Neither calculated nor measured, every value below is a machine-learned model's estimate of what the named method would find. Some random noise has been added.

Surrogate r2SCAN | a substitutional Bi atom at the Ge(111) face beneath a layer of Be (remark: an idealized interface) | segregation energy (dopant energy at the best interface site minus that inside the semiconductor) | -0.8 eV
In surrogate HSE06, the neutral binding energy (referenced to the two isolated neutral defects, positive if pairing is favoured) associated with a defect pair in SiGe, ordered as zinc blende (the real alloy is random) with a single Al interstitial next to interstitial Fe is 1.5 eV.
In the case of a single O vacancy next to Sn on the N sublattice in Si2N2O, the pair dissociation energy (energy needed to split the neutral pair into isolated neutral defects) from surrogate HSE06 is 2.55 eV.
The surrogate r2SCAN number for the segregation energy per dopant atom of the Na_i defect sitting between the ZrNi2Ga (relaxed from COD 1522464) film and the Ge(110) surface (remark: an idealized interface) is -1.1 eV.
For the interface segregation energy for one vanadium atom in an interstitial position at the Si(001) face beneath a layer of amorphous Zr0.7La0.3O1.85 (remark: an idealized interface; a learned potential made the glass), the surrogate r2SCAN value is about 0.0 eV.
The entry for the Rh(001)/polar orthorhombic hafnia-type HfO2(100) interface with S at an areal density of 8.9 nm^-2 (remark: this method failed a lab check: a work of adhesion's change between two substrates) records the surrogate r2SCAN+rVV10 relaxed interfacial work of separation as 0.4 J/m².
For the relaxed separation work of an overlayer of Ca(111) on B-ended W2B(001) (CuAl2 structure) with 3.2e14 O atoms per square centimetre at the buried interface (remark: this method has passed no lab check, and failed one on pairs that react), surrogate r2SCAN+rVV10 yields 1.8 J/m2.
If surrogate HSE06 is used for substitutional P on the O site and W substituting for Be in adjacent positions in the BeO (P63mc) lattice, the resulting neutral complex binding energy is 7.3 eV.
The relaxed separation energy per unit area for Cu(001) in contact with baddeleyite-type HfO2(-111) across an interface containing B at a dose of 5.7e14 cm^-2 (remark: this method failed a lab check: a work of adhesion's change between two substrates), according to surrogate r2SCAN+rVV10, is about 1.17 J/m².
In surrogate r2SCAN, the bulk-to-interface transfer energy (dopant energy at the best interface site minus that in the semiconductor) associated with Mg on a host lattice site at the plane of contact between amorphous Zr0.7La0.3O1.85 and Si(001) (remark: an idealized interface; a learned potential made the glass) is about -1.7 eV.
If you need the work of adhesion (energy per area to part the interface into relaxed surfaces, leaving the impurity where the energy is lower) for an interface holding a sheet density of 6.4e14 F atoms per cm² between Au(111) and RhSi(001) (FeSi structure) (remark: this method has passed no lab check, and failed one on pairs that react), surrogate r2SCAN+rVV10 gives 0.32 J/m2.
